Estimated by a model fitted to DFT

Crystal	Space group	Case	Theory	Remark	E_c − ε(+2/+1) [eV]
α-quartz SiO2	P3221	F on O's site next to Li on Si's site	ML-estimated HSE	shallow levels aren't counted	7.36
monoclinic hafnium oxide	#14	interstitial vanadium atom complexed with a silicon dopant on a hafnium site	ML-HSE	shallow levels aren't counted	2.5